Estimated by a model fitted to DFT

According to ML-r2SCAN+rVV10, CrSi2-type TaGe2(0001) grown on rhombohedral Bi2Te3(0001) (remark: this method failed a lab check: work of separation) has a work of separation of 0.92 J/m². According to ML-r2SCAN+rVV10, hexagonal close-packed Os(10-11) grown on tetragonal Hf5Te4(100) has a work of separation of 2.81 J/m². According to ML-r2SCAN+rVV10, cubic LaCd(110) grown on calcium ferrite-type SrIn2O4(100) (remark: this method failed a lab check: work of separation) has a work of separation of 3.09 J/m². At the ML-r2SCAN+rVV10 level, rhombohedral Ni3Se2(01-12) grown on face-centered cubic Pb(100) shows a work of separation of 0.77 J/m². At the ML-r2SCAN+rVV10 level, cubic SrTiO3(110) grown on rhombohedral RbLaO2(10-14) shows a work of separation of 0.61 J/m². At the ML-r2SCAN+rVV10 level, AgMg(110) deposited on MoO3(100) (remark: this method failed a lab check: a work of adhesion's change between two substrates) shows a work of separation of 2.13 J/m². At the ML-r2SCAN+rVV10 level, Pnma Co2Si(001) on Ia-3 Sc2O3(110) (remark: this method failed a lab check: work of separation) shows a work of separation of 2.05 J/m². According to ML-r2SCAN+rVV10, Pm-3m TiRu(111) on P63/m Si3N4(10-10) (remark: this method failed a lab check: work of separation) has a work of separation of 3.46 J/m².